Estimates, from a fitted model

For each compound: ML-estimated thermal expansion coefficient [10⁻⁶/K]; ML-estimated formation enthalpy [eV/atom]; ML-estimated atomic volume [Å³]; ML-estimated Debye θ [kelvin]
Ni₄Ta₂O₉, 9.1, -2.11, 10.49, 490
Al₄GeOs₄, 8.0, -0.43, 14.25, 360
Mg2.99Y0.01SbBi, 20.5, -0.42, 26.7, 200
Er6Ta4Te2O23, 7.6, -3.20, 12.86, 380
Hf₃Ge₃Ru, 9.3, -0.78, 17.42, 310
LuBa₂SbS₆, 13.0, -1.69, 26.1, 240
Tm2Ge2S7, 8.4, -1.29, 22.8, 270
Ba₈P₄H₂O, 16.1, -1.27, 30.0, 190
Sm₂Pr, 12.2, -0.06, 33.6, 160
Co₀.₇₅SiNi₀.₂₅ (P2₁3, No. 198), 10.5, -0.49, 11.11, 600
Ti2PbGe, 11.5, -0.45, 18.68, 270
CsAlSe2O6, 21.2, -1.83, 16.03, 300
Br2O, 37.3, -0.01, 25.0, 140
Ba₃As₁.₄B₀.₆O₂.₇₆, 14.7, -2.39, 24.3, 230
MnLu₂O₄, 6.8, -3.35, 13.51, 380
BaY2O4, 10.8, -3.68, 15.62, 430